Estimates, from a fitted model

Columns: ML-estimated band gap [eV]; ML-estimated atomic volume Ω [Å³ per atom]; ML-estimated high-frequency dielectric constant; ML-estimated static dielectric constant
Al₀.₂₃Ga₀.₇₇Sb 0.96 28.5 13.0 14.7
GeHgAg₂Se₄ 0.95 25.8 9.1 14.8
CaPbO3 2.32 13.69 5.1 18.0
Cu₂SnBr₄ 2.27 27.0 5.3 11.5
CoSO3 3.96 11.82 3.41 7.7
Tl₂Mn₂S₂.₉₉Se₀.₀₁O₁₂ 4.45 14.40 3.00 10.6
Fe₀.₈₃Co₀.₁₇Se 0.82 18.84 11.3 15.2
Sm0.95Pr0.05NbO4 4.79 13.01 4.58 19.1
Sr3AgTaO6 3.38 14.91 4.05 21.8
Mg₀.₇Ba₀.₃O 5.59 13.02 3.40 13.6
Rb₂HfCl₆ 5.25 29.1 2.76 7.3
Rb3InS3 3.16 32.8 3.58 7.7
AgH6C3N4F 4.09 10.37 2.87 4.70
Rb₃Al₃Ge₇S₂₀ 3.29 24.6 4.59 8.9
Rb₀.₉₈K₀.₀₂CB₃O₇ (Pna2₁, no. 33) 6.83 12.17 2.36 5.4
Li₆Be₄Sn₃Se₁₂S 2.26 22.1 5.3 8.7
Zn₃Zr₂S₇ (P4₂/mnm, no. 136) 1.79 21.1 7.0 26.7
Sb2S5 1.91 24.7 8.9 42.9
TlCu₁.₀₅Fe₀.₉₅Se₂ 0.79 21.7 11.4 21.9
TiCl₀.₀₂Br₀.₉₈N (Pmmn, no. 59) 1.42 18.58 7.1 23.3
Hg₃PSe₄Pt 1.42 24.9 10.2 20.5
MgBr2O6 5.49 14.64 3.02 6.1
Fe3Al0.08Sc0.92O6 2.07 10.71 5.5 20.6
ZnBi11AsI2O15 2.40 18.70 6.2 33.3